Pr2Pb2O7 [Fd-3m] / ML-r2SCAN / Eb (electron polaron): 74 meV
Rb2NaTe2S [P1] / ML-r2SCAN+rVV10 / estimated volumetric deformation potential of the energy gap: 0.5 eV
Ta3SbS8 [R-3m] / ML-r2SCAN+rVV10 / ε2^inter(5 eV): 9
Rb2Cu2PaTe4 [P-1] / ML-r2SCAN+rVV10 / energy offset ΔE to the next same-spin valence band: 0.23 eV
NbMgB3 [Cmcm] / ML-r2SCAN / density of states at the Fermi energy: 0.17 per eV per atom
CoGaCu2S [P4/mmm] / ML-r2SCAN / ε2^inter(2 eV): 18
Cs3ClO5 [Cmcm] / ML-HSE06 / reflectivity below the band gap: 0.050
RhF2 [C2/m] / ML-r2SCAN+U+rVV10 and HSE06 / birefringence Δn: 0.49
LiBe2GaSe4 [I-42m] / ML-r2SCAN+rVV10 / mass density: 4.3 g/cm³
Ta4NbAl3V3Ge4Mo9 [Imm2] / ML-r2SCAN / single-crystal elastic constant C11: 374 GPa
Ru7B3 (11-20) contact to SiC2N4 (100) / ML-r2SCAN+rVV10 with HSE06 band edges (remark: this method failed a lab check) / EF − Ev at the interface: 2.2 eV
La(HSO4)3 [P6_3] / ML-HSE06 / estimated min. direct gap: 7.4 eV
Sr4Al2HfO9 [P321] / ML-r2SCAN / hole DOS mass mdh: 11 m_e
IrSCl [R3m], evaluated at temperature T = 300 K / ML-r2SCAN+rVV10 / ω at 90% κph accumulation: 120 1/cm
HgMo(TeO4)2 [P-1] / ML-r2SCAN+U / gap to the next-higher conduction band in the same spin channel: 0.1 eV
AlGaRu2S3O3 [Pmm2] / ML-r2SCAN / atomic volume: 14 Å^3/atom